These calculated values have been blurred a little, so none is exact

| Compound | Space group | System | Functional | Remark | Result |
|---|---|---|---|---|---|
| α-quartz SiO2 | P3221 | B on Si's site next to B on Si's site | approximate HSE06 | the host may rearrange around B_Si–B_Si(0) | association energy for (B_Si-B_Si)^{×} formed from B_Si^{×} + B_Si^{×} (energy released on pairing) 1.73 eV |
| zincblende boron nitride | #216 | chlorine hopping between interstitial positions, singly positive | approximate HSE06 | - | barrier to long-range migration in three dimensions 2.52 eV |
| monoclinic HfO2 | P21/c | F on O's site next to Zr on Hf's site | approximate HSE06 | - | association energy for (F_O-Zr_Hf)^{×} formed from F_O^{×} + Zr_Hf^{×} (energy released on pairing) 0.35 eV |
| α-quartz germania | #152 | antimony hopping between interstitial positions, triply positive | approximate r²SCAN | - | migration energy barrier along the [0 0 1] direction 0.99 eV |
| gallium(III) nitride | - | F_i-H_i pair | approximate HSE06 | F_i–H_i can rearrange into a lower defect | (+/0) defect level above the top of the valence band -0.29 eV |
| 2H-tungsten diselenide | - | Mo_W-N_Se pair | approximate HSE06 | - | association energy for (Mo_W-N_Se)^{×} formed from Mo_W^{×} + N_Se^{×} (energy released on pairing) 0.49 eV |
| 4H-silicon carbide | - | Cl_C-C_i pair | approximate HSE06 | Cl_C–C_i(0) has rearranged away from the named sites | association energy for (Cl_C-C_i)^{×} formed from Cl_C^{×} + C_i^{×} (energy released on pairing) 3.99 eV |
| orthorhombic disilicon dinitride oxide | #36 | Al_Si-H_i pair | approximate HSE06 | - | (0/2−) defect level below the bottom of the conduction band 1.97 eV |
| beta-silicon nitride | - | Ge_Si-V_Si pair | approximate HSE06 | Ge_Si–v_Si can rearrange into a lower defect; v_Si can rearrange into a lower defect | association energy for (Ge_Si-V_Si)′ formed from Ge_Si^{×} + V_Si′ (energy released on pairing) 0.44 eV |
| monoclinic zirconium dioxide | #14 | La_Zr-F_i pair | approximate HSE06 | F_i can rearrange into a lower defect | association energy for (La_Zr-F_i)′′ formed from La_Zr′ + F_i′ (energy released on pairing) 0.2 eV |
| sapphire (aluminum oxide) | - | La_Al-La_Al pair | approximate HSE06 | - | (0/−) defect level above the top of the valence band 8.54 eV |
| HfSiO4 | I41/amd | Al on Si's site next to B on Si's site | approximate HSE06 | Al_Si–B_Si can rearrange into a lower defect | association energy for neutral pair from neutral constituents (energy released on pairing) 0.29 eV |